Machine-learning estimates, not calculations

| Crystal | Symmetry | Case | Method | Result |
|---|---|---|---|---|
| zinc blende ZnS | F4̄3m | zinc-site zirconium adjacent to sulfur-site chlorine (Zr_Zn–Cl_S) | ML-predicted hybrid DFT (HSE06) | binding energy Eb (Cl_S⁺¹ + Zr_Zn⁰ ⇌ (Cl_S-Zr_Zn)⁺¹, isolated defects minus complex) 0.4 eV |
| Si-I | - | vanadium interstitial adjacent to substitutional phosphorus | estimated hybrid DFT (HSE06) | binding energy Eb (neutral pair from neutral constituents, isolated defects minus complex) 0.51 eV |
| cubic In₂O₃ | - | oxygen-site tellurium adjacent to indium-site copper (Te_O–Cu_In) | ML-predicted hybrid DFT (HSE06) | binding energy Eb (Cu_In⁺¹ + Te_O⁺⁴ ⇌ (Cu_In-Te_O)⁺⁵, isolated defects minus complex) 3.77 eV |
| wurtzite GaN | P63mc | F on N's site next to interstitial Mn | estimated hybrid DFT (HSE06) | binding energy Eb (EF at the VBM, isolated defects minus complex) -2.45 eV |
| quartz-type GeO₂ | - | cobalt interstitial adjacent to germanium-site strontium (Coᵢ–Sr_Ge) | ML-hybrid DFT (HSE06) | binding energy Eb (Fermi level at the host's own trapped hole's level, isolated defects minus complex) -0.62 eV |
| alpha-quartz SiO2 | P3221 | C on O's site next to P on O's site | ML-estimated hybrid DFT (HSE06) | binding energy Eb (EF at the CBM, isolated defects minus complex) -0.62 eV |
| 4H-SiC | - | silicon-site palladium adjacent to carbon-site boron (Pd_Si–B_C) | ML-estimated hybrid DFT (HSE06) | binding energy Eb (neutral pair from neutral constituents, isolated defects minus complex) 1.53 eV |
| tetragonal SnO | - | tin-site titanium adjacent to tin-site potassium (Ti_Sn–K_Sn) | ML-hybrid DFT (HSE06) | binding energy Eb (EF at the CBM, isolated defects minus complex) 0.05 eV |
| HfO2 | Pca21 | C on O's site next to P on Hf's site | ML-hybrid DFT (HSE06) | binding energy Eb (C_O⁺⁴ + P_Hf⁺¹ ⇌ (C_O-P_Hf)⁺⁵, isolated defects minus complex) 2.04 eV |
| cassiterite (SnO2) | - | Sn-site Re neighboring Sn-site B | surrogate hybrid DFT (HSE06) | binding energy Eb (B_Sn⁻¹ + Re_Sn⁺¹ ⇌ (B_Sn-Re_Sn)⁰, isolated defects minus complex) 0.85 eV |
| α-Al2O3 | R-3c | Fe on Al's site next to a vacancy of O | ML-hybrid DFT (HSE06) | binding energy Eb (Fe_Al⁻² + Vac_O⁰ ⇌ (Fe_Al-Vac_O)⁻², isolated defects minus complex) 1.64 eV |
| monoclinic Ga₂O₃ | - | oxygen-site tellurium adjacent to gallium-site tin (Te_O–Sn_Ga) | surrogate hybrid DFT (HSE06) | binding energy Eb (Sn_Ga⁺¹ + Te_O⁺² ⇌ (Sn_Ga-Te_O)⁺³, isolated defects minus complex) -0.98 eV |
| baddeleyite (ZrO₂) | - | oxygen-on-zirconium antisite defect adjacent to zirconium-site hafnium (O_Zr–Hf_Zr) | ML-predicted hybrid DFT (HSE06) | binding energy Eb (Hf_Zr⁰ + O_Zr⁻⁵ ⇌ (Hf_Zr-O_Zr)⁻⁵, isolated defects minus complex) 0.17 eV |
| zinc blende CdTe | F4̄3m | cadmium-site strontium adjacent to cadmium-site niobium (Sr_Cd–Nb_Cd) | estimated hybrid DFT (HSE06) | binding energy Eb (EF at the CBM, isolated defects minus complex) 0.05 eV |
| diamond-cubic Ge | Fd-3m | B on Ge's site next to Sb on Ge's site | ML-predicted hybrid DFT (HSE06) | binding energy Eb (neutral pair from neutral constituents, isolated defects minus complex) 1.09 eV |
| wurtzite ZnO | P63mc | Cu on Zn's site next to interstitial Mn | ML-predicted hybrid DFT (HSE06) | binding energy Eb (Cu_Zn⁰ + Mnᵢ⁰ ⇌ (Cu_Zn-Mnᵢ)⁰, isolated defects minus complex) 1.19 eV |